Estimated by a model fitted to DFT

{"formula": "Fm3̄m Rh(111)/P4̄2₁m BaSe₃(100) interface", "xc": "surrogate r2SCAN+rVV10", "remark": "this method failed a lab check: work of separation", "work of separation [J/m²]": 2.6}
{"formula": "P6̄2m Pd₂Si(0001)/P6₃mc AlN(0001)A interface", "xc": "surrogate r2SCAN+rVV10", "remark": "this method failed a lab check: work of separation", "work of separation [J/m²]": 2.53}
{"formula": "F-43m ScPtSb(110) on Pm-3m SrTiO3(110)", "xc": "surrogate r2SCAN+rVV10", "work of separation [J/m²]": 1.22}
{"formula": "Pnma PtGe(001) on Fm-3m LaMg3(100)", "xc": "surrogate r2SCAN+rVV10", "work of separation [J/m²]": 2.69}
{"formula": "P6₃/mmc Hf₂S(101̄2)/Immm Nb₃B₄(001) interface", "xc": "surrogate r2SCAN+rVV10", "work of separation [J/m²]": 4.39}
{"formula": "Fm3̄m Cu(111)/R3̄m Ba₂NF(101̄4) interface", "xc": "surrogate r2SCAN+rVV10", "remark": "this method failed a lab check: work of separation", "work of separation [J/m²]": 1.15}
{"formula": "P63/mmc La(0001) on R-3m YOF(01-12)", "xc": "surrogate r2SCAN+rVV10", "remark": "this method failed a lab check: work of separation", "work of separation [J/m²]": 1.42}
{"formula": "Fm3̄m Ir(111)/Pm3̄m KTaO₃(110) interface", "xc": "surrogate r2SCAN+rVV10", "remark": "this method failed a lab check: work of separation", "work of separation [J/m²]": 1.25}
{"formula": "P4/mmm Ba2Nb5O9(001) on I4/mmm SnF4(001)", "xc": "surrogate r2SCAN+rVV10", "remark": "this method failed a lab check: work of separation", "work of separation [J/m²]": 1.72}
{"formula": "I4/mmm HfH₂(112)/Pnna SnWO₄(010) interface", "xc": "surrogate r2SCAN+rVV10", "remark": "this method failed a lab check: work of separation", "work of separation [J/m²]": 1.49}
{"formula": "P3̄m1 PtSe₂(0001)/Pnma HfSi(001) interface", "xc": "surrogate r2SCAN+rVV10", "work of separation [J/m²]": 1.03}
{"formula": "R3̄m HgIn(112̄0)/F4̄3m ZrCoBi(100) interface", "xc": "surrogate r2SCAN+rVV10", "remark": "this method failed a lab check: work of separation", "work of separation [J/m²]": 1.74}